# Learned estimates of DFT results for known or invented materials (not simulated directly)

We ran ML-r2SCAN+U shifted to the HSE06 gap on BaO₇Si₂V (space group I4₁/amd, No. 141) and found that its index of refraction at 589 nm is 1.75.